Machine-learning estimates, not calculations

ML-r2SCAN+rVV10 run on CsCl-type SmRh(111) with a hexagonal NiSb(0001) overlayer finished: work of separation W_sep = 3.31 J/m²
ML-r2SCAN+rVV10 run on double perovskite Ca3WO6(010) with a cubic SrF2(110) overlayer finished: work of separation W_sep = 0.95 J/m²
ML-r2SCAN+rVV10 run on orthorhombic Ba3P4(110) with an orthorhombic YCuS2(100) overlayer finished: work of separation W_sep = 0.93 J/m²
ML-r2SCAN+rVV10 run on interface between TiAl(101) and CoSi(110) (FeSi structure) (remark: this method has passed no lab check, and failed one on pairs that react) finished: work of separation W_sep = 3.23 J/m²
ML-r2SCAN+rVV10 run on monoclinic As2Te3(100) with a tetragonal LaCuOS(001) overlayer finished: work of separation W_sep = 0.59 J/m²
ML-r2SCAN+rVV10 run on Fm-3m CsH(100) on F-43m ZnTe(100) finished: work of separation W_sep = 0.79 J/m²
ML-r2SCAN+rVV10 run on trigonal Ag2F(01-11) with a cubic CoSi2(110) overlayer finished: work of separation W_sep = 1.69 J/m²
ML-r2SCAN+rVV10 run on I4/mmm Mn2Au(110) on Pbam Ru5Si3(100) finished: work of separation W_sep = 3.52 J/m²
ML-r2SCAN+rVV10 run on cubic ZrMo2(110) with a cubic YIr2(110) overlayer finished: work of separation W_sep = 5.99 J/m²
ML-r2SCAN+rVV10 run on cubic TmAu(100) with a C15 HfMo2(100) overlayer finished: work of separation W_sep = 3.61 J/m²
ML-r2SCAN+rVV10 run on rock-salt NdN(100) with a rock-salt NaI(100) overlayer finished: work of separation W_sep = 0.38 J/m²
ML-r2SCAN+rVV10 run on tetragonal Zr2Si(101) with a hexagonal Cd(0001) overlayer finished: work of separation W_sep = 2.12 J/m²